About these data: all values are estimated by a machine-learned model of the named method and are neither calculated nor measured. Some random noise has been added.

Question: For B at a site normally held by Si placed at the Nb3Rh-on-Si(110) interface (remark: an idealized interface), what is the segregation energy per dopant atom in surrogate r2SCAN? Answer: -1.0 eV.
For the Zr_i defect at the PdGe/Si(111) interface (remark: an idealized interface), we find the surrogate r2SCAN interfacial segregation energy to be -2.0 eV.
The complex binding energy (sum of the two neutral formation energies minus that of the neutral pair) that surrogate HSE06 assigns to the nearest-neighbour configuration of Ag substituting for Ga and Fe occupying one In site in In0.5Ga0.5As, with In and Ga in alternate (001) planes (the real alloy is mostly random) is about 0.4 eV.
For interstitial Fe and the Cl-on-O substitution on neighbouring sites in rhombohedral LaAlO3, we find the surrogate HSE06 neutral-pair binding energy (positive when the pair is more stable than its separate neutral parts) to be 0.3 eV.
With surrogate r2SCAN, the relaxed separation work (lower of the values for leaving the impurity on the film or on the substrate) for Sn(100) bonded to ZrSiO4(101) (zircon structure) with B at 0.85 monolayer coverage in between (remark: not checked against measurements) is 0.7 J/m².
System: silicon with Ba on the Si sublattice sitting right next to the Ag_i defect; functional: surrogate HSE06; binding energy (neutral pair relative to its separate neutral parts, positive if bound): 2.72 eV.
The film-substrate work of separation (including relaxation, with the impurity remaining on the surface where it is more stable) for In(101) on VSi-ended A15-type V3Si(001) with 1 ML of N trapped beneath the film (remark: this method has passed no lab check, and failed one on pairs that react), according to surrogate r2SCAN+rVV10, is 0.9 J/m².
Turning to the nearest-neighbour configuration of Te on the O sublattice and a single Co interstitial in TiO2 (P42/mnm), the surrogate HSE06 pair binding energy (energy of the isolated neutral defects minus that of the neutral pair) amounts to -0.6 eV.
The value we adopt for the surrogate HSE06 pair binding strength (energy by which the neutral pair lies below its separate neutral constituents) of a pair of adjacent defects in WSe2 (P63/mmc) comprising the W vacancy and Sc at an interstitial site is 4.30 eV.
For the binding energy of the Ru interstitial immediately neighbouring Na substituting for Zn in zinc-blende ZnS (remark: all defects neutral), surrogate HSE06 yields 3.50 eV.
Surrogate HSE06 | the first-neighbour pair formed by Sn at a site normally held by Si and substitutional Co on the Ge site in SiGe | pair stabilization energy (energy saved by combining two neutral defects into a neutral complex) | about 0.3 eV
Question: For an interstitial Cu atom located at the Si(110)/ZrMo2 boundary (remark: an idealized interface), what is the interface segregation energy (referenced to the dopant inside the semiconductor, negative if the best interface site attracts it) in surrogate r2SCAN? Answer: -2.02 eV.
Here the segregation energy (dopant energy at the best interface site minus that inside the semiconductor) for interstitial B at the buried interface of HfB2-covered Si(001) (remark: an idealized interface) is given by surrogate r2SCAN as -3.8 eV.
Surrogate HSE06 puts the binding energy of the added interstitial for an extra Hf atom between lattice sites trapped by a vacant site bordered by four Ge in substitutional positions in silicon (remark: all defects neutral) at 3.0 eV.
Estimated neutral-pair binding energy for a defect pair in germanium with an extra Cu atom between lattice sites next to the Br-on-Ge substitution (surrogate HSE06): 1.5 eV.
For the pairwise binding energy for the F-on-O substitution immediately neighbouring the Fe_i defect in InGaZnO4 (remark: all defects neutral), the surrogate HSE06 value is -0.28 eV.
Turning to a defect pair in bulk hexagonal BN with P substituting for N next to Co on the B sublattice, the surrogate HSE06 neutral complex binding energy amounts to 2.5 eV.
The relaxed film-substrate work of separation obtained with surrogate r2SCAN+rVV10 for delafossite-type PdCoO2(01-12) coated with Os(0001), with F at an areal density of 10.2 nm^-2 at the boundary (remark: this method has passed no lab check, and failed one on pairs that react) is about 1.3 J/m2.
